Values estimated by a neural network for possibly hypothetical materials (not simulated directly):

Calculations on ML GaS in contact with ZrC (100) with ML-r2SCAN+rVV10 with HSE06 band edges (remark: this method failed a lab check) yield an n-SBH of 0.4 eV. With ML-r2SCAN+rVV10 with HSE06 band edges, we obtain for the orthorhombic Ca2Sn (101)/tetragonal Ga2AsP (001) [zincblende (100)] heterojunction, lattice match 3 a band offset VBM(Ca2Sn) − VBM(Ga2AsP) of 0.7 eV. Calculations on a neutral Ba vacancy in Ba2Ca2Rh [C2/m] (Ba-rich) with ML-r2SCAN yield an energy of formation of 1.4 eV. Calculations on YAg16Ga8Al7Se32 [P-4, no. 81] with ML-HSEsol yield an E_f of -0.7 eV per atom. Calculations on RaSr4Au2O8 [I4/mmm, no. 139] with ML-r2SCAN yield an average electron effective mass of 0.6 m₀. Calculations on a HgAu2GeSeS3(010) slab [Cm, no. 8] with ML-r2SCAN yield an E_surf of 0.3 J m-2. With ML-r2SCAN, we obtain for La3Ta2N5Se2 [I4/mmm, no. 139] a shear modulus G of 69 GPa. Calculations on Zn-site Al (AlZn) in ZnS [R3m, no. 160] with ML-r2SCAN with HSE06 band edges (remark: further charges may be stable) yield a charge-state transition level (+1/0) referenced to the VBM of 3.4 eV. With ML-r2SCAN with HSE06 band edges, we obtain for P on B's site in InBP2 [P-4m2] (in the growth that favours it most) (remark: further charges may be stable) a formation energy ΔE_f with the Fermi level at the center of the bandgap of 1.6 eV. Calculations on bilayer PI3 with ML-r2SCAN+rVV10 (remark: this method failed a lab check) yield a work of separation of 0.20 J m-2. With ML-HSE06, we obtain for a Ba4In2Te2Se5(110) slab [P4/mbm, no. 127] (from the bulk band edges) an ionization energy of 4.8 eV. Calculations on RuP3 [P-1, no. 2] (at 300 kelvin) with ML-r2SCAN yield a phonon thermal conductivity of the isotopically pure crystal of 34 W m⁻¹ K⁻¹. With ML-r2SCAN, we obtain for the (001) surface of TiNb5Sb2 [P-4m2] a workfunction of 3.7 eV. Calculations on TaNbNi2Zr2 [P-3m1, no. 164] with ML-r2SCAN yield a B_0 of 162 GPa. Calculations on CaZrO3/BiScO3 on K0.5Na0.5TaO3(001) with an ML model of a dielectric-dependent hybrid + SOC (remark: this method failed a lab check) yield a band offset VBM(CaZrO3) − VBM(BiScO3) of -1.4 eV. Calculations on αII-VO(PO4) with ML-r2SCAN+rVV10 (remark: without LO-TO splitting) yield a highest-frequency Γ mode without LO–TO splitting of 1165 1/cm. Calculations on CoMg/amorphous SiO2 with ML-r2SCAN (remark: a learned potential made the glass) yield an unrelaxed W_ad of 1.1 J m-2. With ML-LDA, we obtain for a SrCa2Be2ZnSi3(001) slab [Cmcm, no. 63] a workfunction of 2.0 eV. Calculations on the Rh/4H-SiC (0001) metal-semiconductor junction with ML-r2SCAN with HSE06 band edges (remark: this method failed a lab check) yield an n-SBH of 1.9 eV. Calculations on the KSbO3–SrZrxTi1−xO3 (x = 0.75) heterointerface, (001) orientation, at the in-plane lattice constant of PbSnO3 with an ML model of a dielectric-dependent hybrid + SOC (remark: this method failed a lab check) yield a band offset VBM(KSbO3) − VBM(SrZr0.75Ti0.25O3) of 0.0 eV. With an ML model of a learned potential, we obtain for amorphous La54Al37Si9 oxide a mass per unit volume of 4.9 g/cm3. With ML-r2SCAN+rVV10 with HSE06 band edges, we obtain for F-43m SiGe(110) on R3c BiAlO3(11-20) a band offset VBM(SiGe) − VBM(BiAlO3) of 3.2 eV. Calculations on PoO(SeO3) [Ima2, no. 46] with ML-r2SCAN yield an ε_elec from r2SCAN of 4.8. Calculations on Cs2CuCl4 [P42/mnm] with ML-r2SCAN+U yield a predicted E_gap of 1.4 eV.